Machine-learning estimates, not calculations

Compound & Symmetry & Case & Functional & Migration barrier [eV] \\
\hline
InGaZnO4 & P2/m & B migration by the interstitial mechanism, ordered crystalline, charge -1 & ML-predicted r2SCAN & 1.57 \\
lanthanum aluminate & R$\bar{3}$c & Ge diffusing interstitially, rhombohedral, net charge +4 & surrogate HSE06 & 2 \\